Estimates from a network trained on simulations for materials that may not exist:

compound & symmetry & functional & remark & result \\
\hline
junction between ZnMgTe (Zn content 56.25%) and AlAsSb (Sb content 56.25%) grown on GaSb(001) & - & ML-HSE06 + spin-orbit coupling & this method failed a lab check & electron barrier from the first layer into the second -0.44 eV \\
Be$_{2}$HgS$_{6}$Zn$_{3}$ & Pna2$_{1}$ & ML-HSE06+D3 & - & predicted band gap 3.40 eV \\